Estimates for ideal, clean interfaces

With surrogate r²SCAN+rVV10, we obtain for rutile-type CoF$_2$ (100) with a cubic Ba$_2$MgWO$_6$ (110) overlayer a work of separation of 1.6 J/m².
With surrogate r²SCAN+rVV10, we obtain for Fm-3m Pt(111) on C2/m CuAl(10-1) a work of separation of 4.4 J/m².
Calculations on B1 NdSb (100) with a cubic TiN (100) overlayer with surrogate r²SCAN+rVV10 yield a work of separation of 0.9 J/m².
Calculations on rhombohedral Al$_2$O$_3$ (01-12) with a CsCl-type HoRh (110) overlayer with surrogate r²SCAN+rVV10 (remark: this method failed a lab check: work of separation) yield a work of separation of 2 J/m².
With surrogate r²SCAN+rVV10, we obtain for trigonal Ag$_2$BaS$_2$ (0001) with an orthorhombic TiGe$_2$ (010) overlayer (remark: this method failed a lab check: work of separation) a work of separation of 0.9 J/m².
With surrogate r²SCAN+rVV10, we obtain for Ca(001) on MoSi2(110) (molybdenum disilicide structure) (remark: this method has passed no lab check, and failed one on pairs that react) a work of separation of 2 J/m².
With surrogate r²SCAN+rVV10, we obtain for hexagonal Ta$_2$AlC (0001) with a TiSi$_2$ (001) (Fddd) overlayer a work of separation of 4.8 J/m².
Calculations on tetragonal Ba$_2$HfS$_4$ (001) with a tetragonal BaS$_3$ (001) overlayer with surrogate r²SCAN+rVV10 yield a work of separation of 0.4 J/m².
With surrogate r²SCAN+rVV10, we obtain for monoclinic TaSe$_3$ (001) with a trigonal Sc$_2$C (01-11) overlayer a work of separation of 2.1 J/m².
With surrogate r²SCAN+rVV10, we obtain for hexagonal Mn$_5$Ge$_3$ (10-10) with a tetragonal Y$_2$BiO$_2$ (101) overlayer a work of separation of 1.2 J/m².
Calculations on Fm-3m Al(100) on I4/mmm OsAl2(001) with surrogate r²SCAN+rVV10 (remark: this method failed a lab check: work of separation) yield a work of separation of 2.1 J/m².
Calculations on Pm-3m TiIr3(110) on Pnma Nb2C(011) with surrogate r²SCAN+rVV10 yield a work of separation of 4.2 J/m².
With surrogate r²SCAN+rVV10, we obtain for orthorhombic Te$_2$SO$_7$ (010) with a hexagonal BaAgP (10-10) overlayer a work of separation of 0.8 J/m².
Calculations on P-3m1 Nd2O3(01-11) on Fm-3m HgF2(111) with surrogate r²SCAN+rVV10 yield a work of separation of 2.1 J/m².
With surrogate r²SCAN+rVV10, we obtain for Cmcm ScGe(010) on Cmc21 Sr2Nb2O7(010) (remark: this method failed a lab check: work of separation) a work of separation of 1.7 J/m².
With surrogate r²SCAN+rVV10, we obtain for Pm-3m ZrRu(100) on Fd-3m YIr2(100) a work of separation of 4.6 J/m².